Surrogate-model predictions

P63/mmc Re(0001) on Pmmn RuB2(100) | surrogate r2SCAN+rVV10 | W_sep: 4.94 J m-2
trigonal MgI2(01-11)/cubic CdS(110) stack | surrogate r2SCAN+rVV10 | W_sep: 0.31 J m-2
orthorhombic TiGe2(111)/tetragonal TeO2(100) stack | surrogate r2SCAN+rVV10 (remark: this method failed a lab check: work of separation) | W_sep: 0.46 J m-2
trigonal Ta2C(0001)/hexagonal Cd(10-10) stack | surrogate r2SCAN+rVV10 | W_sep: 3.33 J m-2